| Compound | Symmetry | Case | Method | Remark | Result |
|---|---|---|---|---|---|
| MgZr2O5 | Cmcm | (110) slab | ML-r2SCAN | - | ionization potential (IP) 6.7 eV |
| Ca2Pu2AlSi5 | C2/m | - | ML-PBEsol | - | bulk modulus B 79 GPa |
| glassy Si32.6B3.9Al2.3O34.2N26.9 | - | - | ML-r2SCAN | a learned potential made the glass | static relative permittivity 5.8 |
| junction between β-AlGaO3 and β-Al0.75In0.25GaO3 grown on β-Al0.5Ga1.5O3(010) | - | - | an ML model of a dielectric-dependent hybrid + spin-orbit coupling | this method failed a lab check | conduction-band offset (second layer minus the first layer) -0.6 eV |